Estimated by a model fitted to DFT

{"formula": "trigonal Ni2In3 (01-11) on an orthorhombic MoGe2 (001) substrate", "xc": "estimated r2SCAN+rVV10", "work of separation [J/m²]": 2.6}
{"formula": "P63/mmc Er(10-10) on I41/amd YSi2(001)", "xc": "estimated r2SCAN+rVV10", "work of separation [J/m²]": 2.9}
{"formula": "tetragonal Sr2TiO4 (001) on a chalcopyrite-type CuPN2 (101) substrate", "xc": "estimated r2SCAN+rVV10", "work of separation [J/m²]": 1.5}
{"formula": "hexagonal PdTe (0001) on an orthorhombic Ni2Si (001) substrate", "xc": "estimated r2SCAN+rVV10", "work of separation [J/m²]": 3}
{"formula": "pyrite-type PdSb2 (100) on an orthorhombic NbB (010) substrate", "xc": "estimated r2SCAN+rVV10", "work of separation [J/m²]": 2.9}
{"formula": "face-centered cubic Al (111) on an orthorhombic RuGa2 (001) substrate", "xc": "estimated r2SCAN+rVV10", "remark": "this method failed a lab check: work of separation", "work of separation [J/m²]": 3.1}
{"formula": "cubic Si (100) on an orthorhombic Na3AgO2 (001) substrate", "xc": "estimated r2SCAN+rVV10", "work of separation [J/m²]": 1.4}
{"formula": "cubic HfRu (111) on a low-BaSi2O5 (100) substrate", "xc": "estimated r2SCAN+rVV10", "remark": "this method failed a lab check: work of separation", "work of separation [J/m²]": 1.1}